Output of a DFT surrogate for real and hypothetical materials (not first-principles results)

We ran an ML model of a learned potential on amorphous Ga30As1S69 and found that its mass per unit volume is 2.87 g cm⁻³.